# Values estimated by a neural network (not simulated directly)

Sr$_2$TaP$_3$ in C2/c; ML-r²SCAN; estimated E$_g$: 0.76 eV
amorphous Sb43Ge23Se34; ML-r2SCAN+rVV10 (remark: a learned potential made the glass); Young's modulus of elasticity: 29.6 GPa
In0.75Ga0.25As0.1875P0.8125/Zn0.0625Cd0.9375S0.9375Se0.0625 on InP(110); ML-HSE06 + spin-orbit coupling (remark: this method failed a lab check); valence-band edge of In$_{0.75}$Ga$_{0.25}$As$_{0.1875}$P$_{0.8125}$ above that of Zn$_{0.0625}$Cd$_{0.9375}$S$_{0.9375}$Se$_{0.0625}$: 1.01 eV
C2/m As2Te3(001) on F-43m GaAs(110); ML-r2SCAN+rVV10 (remark: this method failed a lab check); work of separation (WoS): 0.40 J/m^2
La$_4$NaSbO in Cmcm; ML-r2SCAN+rVV10; unscreened plasma frequency: 2.26 eV
MnGeS$_4$ in C2/m; ML-HSE; estimated E$_g$: 0.97 eV
a-GeSiSe$_3$; ML-r2SCAN+rVV10 (remark: a learned potential made the glass); ΔE$_f$: -0.27 eV per atom
KLa$_4$NbCo$_3$Pd$_{15}$ in P2; ML-r²SCAN; estimated E$_g$: 0.00 eV
InBi/InAs(100) Schottky contact; ML-r²SCAN; γ$_{int}$: 0.40 J/m^2
TiNbZn in I4/mmm; ML-r²SCAN; estimated E$_g$: 0.00 eV
C7H3BaNO4 in P1; ML-HSE; clamped-ion dielectric permittivity ε(∞): 2.93
perovskite gadolinium indate; ML-HSE06, on the structure from r2SCAN; ε$_∞$ (HSE06): 4.19